Estimates for ideal, clean interfaces

Task: estimate the estimated r2SCAN+rVV10 result for TiW (111) [bcc (111)] covered by Ni₃N (0001).
Answer: ideal work of separation (W_sep) 5.89 J/m^2

Task: estimate the estimated r2SCAN+rVV10 result for CoSi₂ (110) covered by Cr₅B₃ (001).
Answer: ideal work of separation (W_sep) 5.04 J/m^2

Q: What does estimated r2SCAN+rVV10 give for SrHCl (001) covered by Ti (0001) (remark: this method failed a lab check: work of separation)?
A: The ideal work of separation (W_sep) is 0.66 J/m^2.

Q: What does estimated r2SCAN+rVV10 give for ZrN (100) covered by Cd (0001)?
A: The ideal work of separation (W_sep) is 1.25 J/m^2.

Q: What does estimated r2SCAN+rVV10 give for LuN (100) covered by Ru (101̄1) (remark: this method failed a lab check: work of separation)?
A: The ideal work of separation (W_sep) is 2.25 J/m^2.

Task: estimate the estimated r2SCAN+rVV10 result for R-3m PtCoO2(0001) on Immm K2PtS2(001) (remark: this method failed a lab check: work of separation).
Answer: ideal work of separation (W_sep) 1.32 J/m^2

Task: estimate the estimated r2SCAN+rVV10 result for MnP-type NiSi (111) with a TiAl (101) overlayer (remark: this method has passed no lab check, and failed one on pairs that react).
Answer: separation work 3.42 J/m^2

Q: What does estimated r2SCAN+rVV10 give for tetragonal YSi₂ (001) covered by Er (101̄0)?
A: The ideal work of separation (W_sep) is 2.92 J/m^2.

Task: estimate the estimated r2SCAN+rVV10 result for ZnF₂ (110) covered by Sc₃InN (110) (remark: this method failed a lab check: work of separation).
Answer: ideal work of separation (W_sep) 2.28 J/m^2

Task: estimate the estimated r2SCAN+rVV10 result for RuTe₂ (110) covered by Na (110) (remark: this method failed a lab check: work of separation).
Answer: ideal work of separation (W_sep) 1.29 J/m^2

Q: What does estimated r2SCAN+rVV10 give for SiC (110) [F4̄3m] covered by MgF₂ (100)?
A: The ideal work of separation (W_sep) is 0.98 J/m^2.

Q: What does estimated r2SCAN+rVV10 give for P63/mmc Ho(10-10) on R-3m SrCeN2(10-14) (remark: this method failed a lab check: work of separation)?
A: The ideal work of separation (W_sep) is 2.01 J/m^2.

Task: estimate the estimated r2SCAN+rVV10 result for SnS₂ (0001) covered by InF₃ (0001).
Answer: ideal work of separation (W_sep) 0.23 J/m^2

Q: What does estimated r2SCAN+rVV10 give for HfB₁₂ (110) covered by NiSi (111)?
A: The ideal work of separation (W_sep) is 4.02 J/m^2.

Task: estimate the estimated r2SCAN+rVV10 result for Fm-3m YN(100) on I-42d CaGeN2(001).
Answer: ideal work of separation (W_sep) 0.97 J/m^2

Task: estimate the estimated r2SCAN+rVV10 result for LuMg (111) covered by Nb₂GaC (0001).
Answer: ideal work of separation (W_sep) 3.25 J/m^2

Task: estimate the estimated r2SCAN+rVV10 result for Fd-3m Co3O4(110) on R3m BaTiO3(11-20).
Answer: ideal work of separation (W_sep) 2.52 J/m^2

Q: What does estimated r2SCAN+rVV10 give for YNiBi (100) covered by CoSi (100) (remark: this method failed a lab check: work of separation)?
A: The ideal work of separation (W_sep) is 2.81 J/m^2.

Q: What does estimated r2SCAN+rVV10 give for LaMg₂ (111) covered by Zr (101̄1)?
A: The ideal work of separation (W_sep) is 2.35 J/m^2.

Q: What does estimated r2SCAN+rVV10 give for Im-3m Ir3Ge7(110) on P4/nmm LaOBr(001) (remark: this method failed a lab check: work of separation)?
A: The ideal work of separation (W_sep) is 0.41 J/m^2.

Q: What does estimated r2SCAN+rVV10 give for Co₂MnSi (111) covered by Ta₅B₆ (010)?
A: The ideal work of separation (W_sep) is 5.46 J/m^2.

Task: estimate the estimated r2SCAN+rVV10 result for CaTi₂O₄ (010) covered by NbAs (101).
Answer: ideal work of separation (W_sep) 2 J/m^2

Q: What does estimated r2SCAN+rVV10 give for BaI₂ (100) covered by Cu (111) (remark: this method failed a lab check: work of separation)?
A: The ideal work of separation (W_sep) is 0.57 J/m^2.

Task: estimate the estimated r2SCAN+rVV10 result for SnF₄ (001) covered by PtTe (0001) (remark: this method failed a lab check: work of separation).
Answer: ideal work of separation (W_sep) 0.19 J/m^2

Q: What does estimated r2SCAN+rVV10 give for P21/c Co2Al9(101) on I4/mcm KN3(100) (remark: this method failed a lab check: work of separation)?
A: The ideal work of separation (W_sep) is 0.73 J/m^2.

Q: What does estimated r2SCAN+rVV10 give for BaTe (100) covered by SrSe (100)?
A: The ideal work of separation (W_sep) is 0.36 J/m^2.

Q: What does estimated r2SCAN+rVV10 give for HfB₂ (101̄1) covered by Mo₂C (101)?
A: The ideal work of separation (W_sep) is 4.31 J/m^2.

Task: estimate the estimated r2SCAN+rVV10 result for MgF₂ (110) covered by PtSi (101) (remark: this method failed a lab check: work of separation).
Answer: ideal work of separation (W_sep) 0.57 J/m^2

Task: estimate the estimated r2SCAN+rVV10 result for P63/mmc Be(0001) on Fm-3m HoS(100).
Answer: ideal work of separation (W_sep) 1.59 J/m^2

Task: estimate the estimated r2SCAN+rVV10 result for P63/mcm Zr5Ge3(10-10) on Pnnm CrB4(101).
Answer: ideal work of separation (W_sep) 3.78 J/m^2

Q: What does estimated r2SCAN+rVV10 give for AgCuS (110) covered by FePt (001) (remark: this method failed a lab check: work of separation)?
A: The ideal work of separation (W_sep) is 2.39 J/m^2.

Q: What does estimated r2SCAN+rVV10 give for CoPt (100) covered by LaRh (111)?
A: The ideal work of separation (W_sep) is 3.47 J/m^2.